Estimates, from a fitted model

ML-estimated room-temperature thermal conductivity [W/(m K)]:
K6O9S6Sb5Y3 is 1.4
Cu0.75Ag0.25PSe is 1.3
magnesium metaphosphate is 5.5
C2O is 12
DyKTe2 is 1.9
SnZn2 is 51
Al2TlFeI9 is 0.59
CuCo0.32Sn1.68S4 is 1.1
Ag2KO4P is 1.2
AsCdNSn is 4.8
Mn2Ni12P7 is 6.5
SmSiBrO3 is 2.3
BaCl6Cs4 is 0.56
Nb5Te2 is 16
MgO4SiSr is 2.3
N0.2As0.8 is 5.0
Pd0.7Ca0.3 is 41
CsGeNbSe5 (P-1) is 0.70
Ca2BeP2 is 3.4
B2Ca5Sb6 is 1.9
CdCoNd2S5 is 1.2
Nb13Se24 is 4.7
As12Fe4Tb is 2.9
FeO4Sm2 is 2.6
Sn0.29Ge0.71 is 7.3
Er5O15Ta3 is 2.3
Yb2Sn2S7 is 1.2
GaSnTe3 is 0.74
Ce0.98Pr0.02Au2Bi is 13
Cl5Pb2Rb is 0.47
K9BiTe6 (I4/mcm) is 0.66
Yb0.49Sc1.51Si2O7 is 5.2